{"formula": "MgGa2Ni7Ge8", "sg": "P63/mmc", "xc": "ML-r²SCAN", "shear modulus [GPa]": 58}
{"formula": "Ca2Cu3Al", "sg": "P63/mmc", "case": "(10-10) facet", "xc": "an ML model of the study of adsorption in HSE06 (starting from r2SCAN's structures)", "adsorption energy of NH3 by HSE06 [eV]": -0.73}
{"formula": "a-Ga15As14Se71 (at.%)", "xc": "ML-r2SCAN+rVV10", "remark": "a learned potential made the glass", "Young's modulus [GPa]": 18.3}
{"formula": "a-TeO2–ZrO2 (62 mol% TeO2, 38 mol% ZrO2)", "xc": "ML-r2SCAN+rVV10", "remark": "a learned potential made the glass", "density [g/cm³]": 5.28}
{"formula": "6H-SiC(000-1)–V2H interface", "xc": "ML-r2SCAN with HSE06 band edges", "remark": "this method failed a lab check", "electron barrier [eV]": 0.91}
{"formula": "Sn", "sg": "Fd-3m", "case": "dilute V solute", "xc": "ML-r²SCAN", "heat of solution from its element [eV]": 1.76}
{"formula": "Ac2SnCl2", "sg": "P-3m1", "xc": "ML-r2SCAN+rVV10", "hole mass [m_e]": 1.39}
{"formula": "TbCuB5O10", "sg": "Ibam", "case": "vacant O site (Va_{O})", "xc": "ML-r2SCAN with HSE06 band edges", "remark": "further charges may be stable; 4f levels left out", "transition level above valence band (0/-1) [eV]": 4.21}
{"formula": "Be3MoN4", "sg": "I-42m", "xc": "ML-r²SCAN", "shear modulus [GPa]": 118}
{"formula": "Ca12Ta3W14N30", "sg": "Cmc21", "xc": "ML-HSE", "predicted band gap [eV]": 0.04}
{"formula": "Ga2AsP(001)–VIr3 interface", "xc": "ML-r²SCAN", "interface energy [J/m²]": 1.04}
{"formula": "InxGa1−xSb (x = 0.3125)/InAs1−xPx (x = 0.625) interface grown on GaAs(001)", "xc": "ML-HSE06 with spin–orbit coupling", "remark": "this method failed a lab check", "electron barrier from the first layer into the second [eV]": -0.24}